Neural-network predictions for materials that may not exist (not simulated directly).

| formula | symmetry | case | method | remark | result |
|---|---|---|---|---|---|
| Tl2HgAuCl6 | I4/mmm | - | ML-r²SCAN shifted to the HSE06 gap + SOC | - | direct absorption edge (α = 10 μm⁻¹) 1.70 eV |
| ScGaO3 | R-3 | Pt on Sc's site, in the growth that favours it most | ML-r²SCAN with HSE06 band edges | further charges may be stable | formation energy (charge +1, Fermi level at VBM) -1.95 eV |
| HfCrTi5 | P4/mmm | - | ML-DFT (r2SCAN) | - | Poisson's ratio σ 0.306 |
| Li2La2Si3 | Cmcm | - | ML-DFT (r2SCAN) | - | transverse sound velocity 3.41 km s⁻¹ |
| lithium erbium tetraphosphate | C2/c | - | ML-DFT (r2SCAN) | 4f levels left out | estimated smallest direct gap including spin–orbit coupling (SOC) 6.83 eV |
| Sr2Pt3ZnGa4 | P-4m2 | - | ML-DFT (r2SCAN) | - | elastic modulus c12 61 GPa |
| Na2MnZr2Te6 | P2_1 | - | ML-r²SCAN+rVV10 and r²SCAN | - | effective g_33 along the optimum direction 44 mV m/N |
| alpha-copper(II) nitrate | - | - | ML-r²SCAN+U+rVV10 | - | maximum atomic magnetic moment μ_max 0.68 μB |